A machine-learned model estimated all of the following values to approximate the stated functional; they are not calculations or measurements. Some random noise has been added.

According to ML-r2SCAN+rVV10, the work of separation after relaxation for the In(101)/Ti-terminated Ti5Si3(0001) interface after the addition of H at a dose of 7.7e14 cm^-2 (remark: this method has passed no lab check, and failed one on pairs that react) equals 1.74 J m⁻².
Next is the RuAl(110)/β-silicon nitride-structured Si3N4(10-10) interface after the addition of N at 9.1 atoms per nm² (remark: this method failed its lab check), where ML-r2SCAN+rVV10 puts the work of separation after relaxation at about 2.4 J m⁻².
Within ML-r2SCAN+rVV10, the relaxed work of separation for In(101) on TaN-terminated Ta2N(-12-11) with 11.8 atoms of C per square nanometre between them (remark: this method has passed no lab check, and failed one on pairs that react) comes to about 1.0 J m⁻².
Question: For the Sn(100)-on-NbO(110) interface carrying Mn impurities at 8.0e14 cm⁻² (remark: this method has passed no lab check, and failed one on pairs that react), what is the relaxed work of separation in ML-r2SCAN+rVV10? Answer: about 3.36 J m⁻².
